Estimated by a model fitted to DFT

ML-estimated r²SCAN+rVV10 run on cubic Si(110) with a cubic LiZn(110) overlayer (remark: this method failed a lab check: work of separation) finished: work of separation = 2.2 J/m²
ML-estimated r²SCAN+rVV10 run on cubic TmTl(110) with an orthorhombic PtGe2(110) overlayer finished: work of separation = 2.1 J/m²
ML-estimated r²SCAN+rVV10 run on orthorhombic BaB2Se6(001) with a monoclinic YNbO4(010) overlayer finished: work of separation = 0.3 J/m²
ML-estimated r²SCAN+rVV10 run on rhombohedral Cr2O3(0001) with a hexagonal Ru(0001) overlayer (remark: this method failed a lab check: work of separation) finished: work of separation = 1.8 J/m²